Output of a DFT surrogate for possibly hypothetical materials.

We ran ML-DFT-HSE06 on Zr2SiIr [P63/mmc] and found that its predicted band gap is 0.00 eV.